Surrogate-model predictions

{"compound": "cubic BaMoO₃(100)/rhombohedral PdCoO₂(011̄5) stack", "method": "surrogate r2SCAN+rVV10", "work of separation [J/m²]": 1.95}